Estimates for ideal, clean interfaces

ML-estimated r2SCAN+rVV10 predicts that a film of PdSb₂ (111) on RuB₂ (100) has a separation work of 2.72 J m⁻².